Estimates, from a fitted model

compound | ML-estimated Debye temperature [kelvin]
BRu₄Ge₁₂: 370
Mg₄BiRu₂: 270
B₆Pd₂₁Sn₂: 290
Gd₃CoP₂: 280
SrPSe₂: 220
La₃Ni₁.₈₉Sn₆.₆₅Al₀.₃₅: 250
PrGa₂Ir₃ (P6/mmm): 330
Ce₃Ga: 170